ML-r²SCAN+D3 predicts that melt-quenched amorphous As-Th-Ge-Si (29 at.% Th, 22 at.% Ge and 18 at.% Si, balance As) (remark: a learned potential made the glass) has a formation energy of -1.08 eV/atom. ML-r²SCAN+rVV10 gives monoclinic Bi₃KTe₅ (C2/m) (remark: without LO-TO splitting) a highest zone-center phonon frequency of 156 cm-1. ML-r²SCAN+U gives orthorhombic Mn₂MgCa₃O₇ (Pmm2) a bulk modulus of 130 GPa. ML-r2SCAN predicts that orthorhombic Ga₂Zr₄C (0 0 1) (Pbam) has a work function of 3.50 eV. ML-r2SCAN gives α-GaLiSiO₄ (0001) a surface energy of 1.26 J/m2. ML-r2SCAN predicts that orthorhombic AlTi₄B₅ (Amm2) has a formation energy of -0.92 eV/atom. ML-r²SCAN+rVV10 gives monoclinic Bi₃Sr₂Ba₂ (C2/m) a hole mass of 1.07 m_e. an ML model of a dielectric-dependent hybrid + SOC predicts that BiGaO₃/LaInO₃ grown on Ca₀.₅Pb₀.₅HfO₃(001) (remark: this method failed a lab check) has a hole barrier from the first layer into the second of 0.74 eV. ML-r2SCAN gives hexagonal Au₂Pt₄Ga₃La₁₅ (P6₃/mmc) a plasma frequency of 1.66 eV. ML-r2SCAN predicts that tetragonal Pt₈La₃Ge₇Si (P4mm) has a predicted band gap of 0.00 eV. ML-r²SCAN+rVV10 gives monoclinic GaKGeTe₃ (C2/m) a formation energy of -0.52 eV/atom. ML-r²SCAN with HSE06 band edges predicts that nitrogen at the oxygen position in orthorhombic lanthanum indate (Pnma) (growth conditions most conducive to defect formation) (remark: further charges may be stable) has a formation energy with Fermi level in mid gap of 2.71 eV. ML-r²SCAN+U predicts that orthorhombic SnCoFe₂AlRbO₈ (C222) has a predicted band gap of 2.12 eV. ML-r²SCAN+rVV10 with HSE06 band edges gives monolayer SnS on Zn(0001) (remark: this method failed a lab check) an electron barrier of 0.89 eV. ML-r²SCAN+rVV10 predicts that I4/mmm ZrH2(101) on F-43m InP(100) (remark: this method failed a lab check) has a work of separation of 1.79 J/m². ML-rev-vdW-DF2 gives rhombohedral Lu₂Se₂S (R3̄m) a formation energy of -1.90 eV/atom. ML-r²SCAN+rVV10 gives amorphous Ta9In3P36Te52 (remark: a learned potential made the glass) a density of 5.23 g/cm³. an ML model of a dielectric-dependent hybrid + SOC predicts that β-Al₁.₂₅In₀.₅Ga₀.₂₅O₃/β-Al₀.₇₅In₀.₅Ga₀.₇₅O₃ grown on β-Ga₂O₃(001) (remark: this method failed a lab check) has an electron barrier from the first layer into the second of -0.39 eV. ML-r²SCAN+rVV10 gives La4Bi2Se9 (Pnma) a bulk modulus of 61 GPa. ML-r2SCAN predicts that monoclinic ZrAlO₃F (Pc) has a formation energy of -3.59 eV/atom. ML-r2SCAN predicts that rhombohedral ZnPt₅Ca (R3̄m) has a predicted band gap of 0.00 eV. ML-HSE06 gives Li5AlNi5AgTe12 (C2/m) a predicted band gap of 0.00 eV. an ML model of a learned potential gives amorphous As35Sb13Se52 a density of 4.54 g/cm³. ML-DD-RSH-CAM predicts that niobium at the molybdenum position in hexagonal MoWTe₂Se₂ (P6̄m2) (remark: further charges may be stable) has a transition level above valence band (+1/0) of 0.01 eV.